Estimates for ideal, clean interfaces

ML-r2SCAN+rVV10 gives Pt(110) [Fm-3m] deposited on CoSi2(111) [Fm-3m] a work per unit area to separate the interface into two free surfaces of 4.43 J m-2.

ML-r2SCAN+rVV10 predicts that P63/mmc Ti2InN(0001) on Im-3m Fe(111) has a work per unit area to separate the interface into two free surfaces of 4.55 J m-2.